Machine-learning estimates, not calculations

bixbyite In2O3 [Ia-3], Zr on In's site next to interstitial Ni | ML-DFT-HSE06 | binding energy (positive if they attract) (Zr_In(+1) + Ni_i(+2) → Zr_In–Ni_i(+3)) -0.83 eV
zinc-blende SiGe, Sn–Ga complex (SnSi–GaGe), ordered alloy | ML-DFT-HSE06 | binding energy (positive if they attract) (between neutral defects) 0.02 eV
monoclinic zirconium oxide, In–Cl complex (InZr–ClO) | estimated DFT-HSE06 | binding energy (positive if they attract) (Cl_O(+3) + In_Zr(+1) → Cl_O–In_Zr(+4)) 1.16 eV
aluminum nitride, vacancy–In complex (VN–InAl) | ML-DFT-HSE06 | binding energy (positive if they attract) (Fermi level at mid-gap) 0.83 eV
wurtzite GaN [P63mc], interstitial Be next to interstitial Ga | ML-predicted DFT-HSE06 | binding energy (positive if they attract) (Be_i(+2) + Ga_i(+3) → Be_i–Ga_i(+5)) -2.05 eV
gallium(III) arsenide, Ga–Ba complex (GaAs–BaGa) | ML-estimated DFT-HSE06 | binding energy (positive if they attract) (Ba_Ga(-1) + Ga_As(0) → Ba_Ga–Ga_As(-1)) 0.78 eV
zinc-blende AlAs [F-43m], vacancy of Al next to interstitial Co | ML-estimated DFT-HSE06 | binding energy (positive if they attract) (v_Al(-1) + Co_i(+1) → v_Al–Co_i(0)) 1.19 eV
zircon-type hafnium orthosilicate, Ti–Na complex (TiSi–NaSi) | ML-DFT-HSE06 | binding energy (positive if they attract) (Na_Si(+1) + Ti_Si(0) → Na_Si–Ti_Si(+1)) 0.45 eV